{"formula": "MoIn2Cr4S10", "sg": "#139", "case": "(001) surface", "xc": "ML-r²SCAN", "γ_surf [J m⁻²]": 0.45}
{"formula": "Sc(0001) on a VSi-terminated V3Si(001) (A15 type) substrate", "xc": "ML-r2SCAN+rVV10", "remark": "this method failed a lab check", "interfacial cleavage energy [J m⁻²]": 3.63}